Machine-learning estimates, not calculations

| Formula | Case | Functional | Remark | -2/-3 level relative to the VBM [eV] |
|---|---|---|---|---|
| m-HfO2 | Si on Hf's site next to interstitial Co | ML-estimated HSE06 | shallow levels aren't counted | 5.47 |